formula & space group & theory & lowest plasmon energy [eV] \\
\hline
Ca₄LaIr & I4/m & ML-r²SCAN & 9.2 \\
NiPtZn & Pmn2₁ & ML-r²SCAN & 16.5 \\
Nd₃Np₉Te₂₀ & P6₃/mcm & ML-r2SCAN+rVV10 & 16.2 \\
Ti2NbMg & P42/mmc & ML-r²SCAN & 15.7 \\
NiInGa₄ & P2₁/m & ML-r²SCAN & 13.9 \\
Ru₅RhAl₆ & Cmmm & ML-r²SCAN & 20.7 \\
La₇Zr₆Al₃Bi₂N₄ & Cmm2 & ML-r2SCAN+rVV10 & 13.2 \\
Hf₂ScNi₃B₃ & Pc & ML-r²SCAN & 18.8 \\
Sr₄CuIn₁₂ & Im-3m & ML-r²SCAN & 11.1 \\
SrCo₄Ge₄ & I4/m & ML-r²SCAN & 15.7 \\
GaFe2Pt4Rh2 & P4/mmm & ML-r²SCAN & 22.5 \\
TaNb₂Zn & P4/mmm & ML-r²SCAN & 19.7 \\
Ru₂BaSi & P4mm & ML-r²SCAN & 12.0 \\
Ba2LiCd3S4 & P-4m2 & ML-r2SCAN+rVV10 & 4.4 \\
Y₅SbS₅ & C2/m & ML-r2SCAN+rVV10 & 1.3 \\
NbTi2NiO2Al3 & Amm2 & ML-r²SCAN & 16.5 \\